Estimated by a model fitted to DFT

With ML-hybrid DFT (HSE06), we obtain for a defect pair of P substituting for Hf and Mg substituting for Hf in m-HfO₂ a complex binding energy for Mg_Hf′′ + P_Hf• ⇌ (Mg_Hf–P_Hf)′ (positive = bound) of 0.96 eV.